Surrogate-model predictions

Ti2AlN (10-10) [P63/mmc] on top of NbRu (101) [P4/mmm]; ML-estimated r2SCAN+rVV10; W_sep 3.1 J m⁻²
LaSn3 (100) [Pm-3m] on top of WO3 (001) [P4/nmm]; ML-estimated r2SCAN+rVV10 (remark: this method failed a lab check: work of separation); W_sep 1.4 J m⁻²
P63/mmc MoS2(0001) on Pbcm PbO(100); ML-estimated r2SCAN+rVV10; W_sep 0.3 J m⁻²
Ir2Si (100) [Pnma] on top of ZrAl3 (001) [I4/mmm]; ML-estimated r2SCAN+rVV10; W_sep 5.3 J m⁻²
Pm-3m TiTc(111) on P63/mmc Nd(0001); ML-estimated r2SCAN+rVV10; W_sep 3.5 J m⁻²
WC (11-20) [P-6m2] on top of Cr3C (001) [Pnma]; ML-estimated r2SCAN+rVV10; W_sep 6.5 J m⁻²
Cr (110)/TaSi2 (10−11) stack; ML-estimated r2SCAN+rVV10 (remark: this method has passed no lab check, and failed one on pairs that react); W_sep 4.3 J m⁻²
FePt (101) [P4/mmm] on top of TeO3 (01-12) [R-3c]; ML-estimated r2SCAN+rVV10 (remark: this method failed a lab check: work of separation); W_sep 2.4 J m⁻²
NbGe2 (0001) [P6222] on top of ZnTe (100) [F-43m]; ML-estimated r2SCAN+rVV10 (remark: this method failed a lab check: work of separation); W_sep 1.2 J m⁻²
Co (110) [Fm-3m] on top of W (110) [Pm-3n]; ML-estimated r2SCAN+rVV10; W_sep 5 J m⁻²
Cmcm CaTi2O4(001) on Pnma SrZnO2(001); ML-estimated r2SCAN+rVV10 (remark: this method failed a lab check: work of separation); W_sep 1.5 J m⁻²
YSi2 (11-20) [P6/mmm] on top of BaNbO3 (100) [Pm-3m]; ML-estimated r2SCAN+rVV10; W_sep 1.5 J m⁻²
Hf2Si (211) [I4/mcm] on top of In (001) [I4/mmm]; ML-estimated r2SCAN+rVV10; W_sep 2.2 J m⁻²
Cr (110) [Im-3m] on top of Bi12SiO20 (110) [I23]; ML-estimated r2SCAN+rVV10 (remark: this method failed a lab check: work of separation); W_sep 3 J m⁻²
Pd3S (110) [Cmcm] on top of Ta (100) [Im-3m]; ML-estimated r2SCAN+rVV10; W_sep 5 J m⁻²
Ir2Si (010) [Pnma] on top of Rh2P (110) [Fm-3m]; ML-estimated r2SCAN+rVV10; W_sep 3.9 J m⁻²